{"compound": "TeO", "space_group": "No. 143", "system": "point defect N_Te, in the growth that favours it most", "method": "ML-r²SCAN+rVV10 with HSE06 band edges", "remark": "further charges may be stable", "formation energy with Fermi level in mid gap [eV]": 3.25}
{"compound": "barium hafnium tantalum oxide (Ba₄Hf₃Ta₈O₂₃)", "space_group": "No. 69", "method": "ML-r2SCAN", "estimated band gap [eV]": 0.00}
{"compound": "interface between Os(0001) and Ta₃N₅(011) (pseudobrookite structure)", "method": "ML-r²SCAN+rVV10 with HSE06 band edges", "electron barrier [eV]": 0.41}
{"compound": "amorphous SiO₂ covered by Al", "method": "ML-r2SCAN", "remark": "a learned potential made the glass", "unrelaxed work of separation [J/m²]": 0.86}